Surrogate-model predictions

Ag₂BaGeS₄(100) covered by YGe(001)
functional: ML-r²SCAN+rVV10
remark: this method failed a lab check: work of separation
work of separation W_sep: 1.1 J/m²